Surrogate-model predictions

{"compound": "rutile tin dioxide", "space_group": "P4_2/mnm, tetragonal", "system": "Ca_Sn-F_i", "method": "ML-predicted HSE", "pairing energy for neutral pair from neutral constituents (positive if bound) [eV]": 1.34}
{"compound": "BN", "space_group": "F-43m", "system": "P on N's site next to Re on B's site", "method": "ML-predicted HSE", "remark": "shallow levels aren't counted", "donor ionization energy (0/+) [eV]": 2.04}
{"compound": "alpha-tin monoxide", "system": "Si_Sn-Zn_Sn", "method": "ML-estimated HSE", "pairing energy for Si_Sn⁰ + Zn_Sn²⁻ → (Si_Sn-Zn_Sn)²⁻ (positive if bound) [eV]": 0.07}
{"compound": "c-silicon", "system": "Ag_Si-Na_i", "method": "estimated HSE", "remark": "shallow levels aren't counted", "double acceptor level (2−/−) above Ev [eV]": 1.14}
{"compound": "β-Ga2O3", "space_group": "C2/m", "system": "interstitial F next to interstitial Na", "method": "surrogate HSE", "pairing energy for EF at midgap (positive if bound) [eV]": 0.85}
{"compound": "zinc-blende gallium phosphide", "space_group": "F-43m, cubic", "system": "In_Ga-Si_Ga", "method": "surrogate HSE", "pairing energy for In_Ga⁰ + Si_Ga⁺ → (In_Ga-Si_Ga)⁺ (positive if bound) [eV]": 0.05}
{"compound": "baddeleyite-type hafnia", "system": "substitutional barium impurity at the hafnium site neighboring an interstitial vanadium atom", "method": "estimated HSE", "remark": "shallow levels aren't counted", "double acceptor level (2−/−) above Ev [eV]": 4.5}
{"compound": "A-type lanthana", "system": "C_i-C_i", "method": "estimated HSE", "remark": "shallow levels aren't counted", "transition level (2+/4+) above Ev [eV]": 2.42}
{"compound": "wurtzite gallium nitride", "system": "N_i-Ni_i", "method": "ML-estimated HSE", "pairing energy for N_i⁺ + Ni_i²⁺ → (N_i-Ni_i)³⁺ (positive if bound) [eV]": -0.9}
{"compound": "cubic indium(III) oxide (In2O3)", "space_group": "Ia-3, cubic", "system": "migration of the W_In–V_In pair, bixbyite, net charge 0", "method": "ML-estimated r²SCAN", "migration barrier [eV]": 3.24}
{"compound": "argutite (germania)", "system": "Al_Ge-Fe_Ge", "method": "ML-estimated HSE", "pairing energy for Al_Ge⁰ + Fe_Ge⁺ → (Al_Ge-Fe_Ge)⁺ (positive if bound) [eV]": 0.81}
{"compound": "2H-tungsten disulfide", "system": "F_S-Re_W", "method": "ML-estimated HSE", "pairing energy for neutral pair from neutral constituents (positive if bound) [eV]": 0.57}
{"compound": "molybdenite (molybdenum disulphide)", "space_group": "P6_3/mmc, hexagonal", "system": "Cl_S-Sb_Mo", "method": "ML-estimated HSE", "pairing energy for Cl_S⁺ + Sb_Mo⁻ → (Cl_S-Sb_Mo)⁰ (positive if bound) [eV]": 0.69}
{"compound": "cubic calcium fluoride (CaF2)", "space_group": "Fm-3m, cubic", "system": "Te_F-Y_Ca", "method": "ML-HSE", "pairing energy for neutral pair from neutral constituents (positive if bound) [eV]": 5.56}
{"compound": "rock-salt magnesium oxide", "system": "Ge_Mg-Ti_Mg", "method": "surrogate HSE", "pairing energy for neutral pair from neutral constituents (positive if bound) [eV]": 0.37}
{"compound": "hexagonal beryllium oxide (BeO)", "space_group": "P6_3mc, hexagonal", "system": "Se_i migration, wurtzite, net charge 0", "method": "ML-estimated r²SCAN", "migration barrier [eV]": 1.46}
{"compound": "zinc-blende gallium antimonide", "space_group": "F-43m, cubic", "system": "Be_Ga-F_i", "method": "ML-HSE", "pairing energy for Be_Ga⁻ + F_i⁻ → (Be_Ga-F_i)²⁻ (positive if bound) [eV]": -0.19}
{"compound": "corundum (aluminum oxide)", "system": "S_O-V_O", "method": "ML-HSE", "pairing energy for S_O⁰ + V_O⁰ → (S_O-V_O)⁰ (positive if bound) [eV]": 0.42}
{"compound": "cubic cerium dioxide", "system": "As_Ce-B_Ce", "method": "ML-estimated HSE", "pairing energy for As_Ce⁺ + B_Ce⁰ → (As_Ce-B_Ce)⁺ (positive if bound) [eV]": 0.78}
{"compound": "InGaZnO4", "space_group": "P2/m", "system": "P on In's site next to Sn on Ga's site, an ordered alloy", "method": "ML-HSE", "pairing energy for neutral pair from neutral constituents (positive if bound) [eV]": 0.24}
{"compound": "antiferrodistortive STO", "system": "La_Sr-Si_Ti", "method": "surrogate HSE", "pairing energy for La_Sr⁺ + Si_Ti⁰ → (La_Sr-Si_Ti)⁺ (positive if bound) [eV]": -0.14}
{"compound": "4H-silicon carbide", "system": "F_C-N_Si", "method": "estimated HSE", "remark": "shallow levels aren't counted", "triple donor level (2+/3+) above Ev [eV]": 0.12}
{"compound": "diamond-cubic germanium", "system": "Bi_Ge-O_Ge", "method": "surrogate HSE", "pairing energy for Bi_Ge⁺ + O_Ge²⁻ → (Bi_Ge-O_Ge)⁻ (positive if bound) [eV]": 1.61}
{"compound": "monoclinic HZO (HfZrO4)", "space_group": "Pc, monoclinic", "system": "Lu_Hf-Ta_Hf, ordered arrangement of the alloy atoms", "method": "surrogate HSE", "pairing energy for Lu_Hf⁻ + Ta_Hf⁰ → (Lu_Hf-Ta_Hf)⁻ (positive if bound) [eV]": 0.05}
{"compound": "quartz (silica)", "space_group": "P3_221, trigonal", "system": "As_O-O_i", "method": "surrogate HSE", "remark": "shallow levels aren't counted", "double donor level (+/2+) above Ev [eV]": 0.96}
{"compound": "monoclinic zirconium dioxide", "system": "Lu_Zr-Cu_i", "method": "surrogate HSE", "pairing energy for Lu_Zr⁻ + Cu_i⁻ → (Lu_Zr-Cu_i)²⁻ (positive if bound) [eV]": 0.04}
{"compound": "TaN", "space_group": "P-6m2", "system": "Na migration by the vacancy mechanism, WC-type, on N's site, paired with a vacancy of N", "method": "ML-predicted r²SCAN", "migration barrier [eV]": 4.24}
{"compound": "rhombohedral perovskite LAO", "system": "Li_Al-N_O", "method": "surrogate HSE", "pairing energy for Li_Al²⁻ + N_O⁺ → (Li_Al-N_O)⁻ (positive if bound) [eV]": 0.87}
{"compound": "wurtzite zinc oxide", "system": "Al_Zn-Ni_i", "method": "ML-estimated HSE", "pairing energy for Al_Zn⁺ + Ni_i⁺ → (Al_Zn-Ni_i)²⁺ (positive if bound) [eV]": -0.67}
{"compound": "rhombohedral yttrium oxyfluoride (YOF)", "space_group": "R-3m, rhombohedral", "system": "migration of the Be_Y–V_Y pair, rhombohedral, net charge -4", "method": "ML-HSE", "migration barrier [eV]": 2.3}
{"compound": "Pt", "space_group": "Fm-3m", "system": "Ga migration by the vacancy mechanism, fcc, on Pt's site, paired with a vacancy of Pt", "method": "ML-estimated r²SCAN", "migration barrier [eV]": 1.22}
{"compound": "CuAu-type InGaAs2", "system": "F_As-Ge_Ga, ordered arrangement of the alloy atoms", "method": "ML-HSE", "pairing energy for neutral pair from neutral constituents (positive if bound) [eV]": 0.57}